Cs2Rb3Am3Ag2Se14 in R-3m, No. 166
functional: ML-r²SCAN+rVV10
shear modulus: 13 GPa

ZnCrMoF12 in R-3, No. 148
functional: ML-r²SCAN+U
formation energy: -2.6 eV/atom